Estimates, from a fitted model

Columns: ML-estimated band-gap energy [electron volts]; ML-estimated Young's modulus [GPa]
MnIN2O2 is 2.73 23
In4CdAs4O (R3m) is 0.46 65
Rb2SbAgBr6 is 2.14 22
Bi4Ni3Cs6P9 is 0.66 31
CdGa2Se3.8Te0.2 is 2.33 54
InZnKTe3 (C2/c) is 1.73 29
NaIn0.7Fe0.3O2 is 2.64 140
ZnLaRbS3 is 3.43 43
RbH2(BrO3)3 is 5.15 28
CuNd3GeS7 is 2.44 90
MgCsSbSe3 is 1.83 27
NaAgHg3S4 is 1.90 36
GaS5SmZn2 is 2.80 80
AlCdKF6 is 7.97 64
As2Ge3Lu6O23Zn3 is 4.84 160
Li0.04Ag0.96AuCl4 is 1.70 19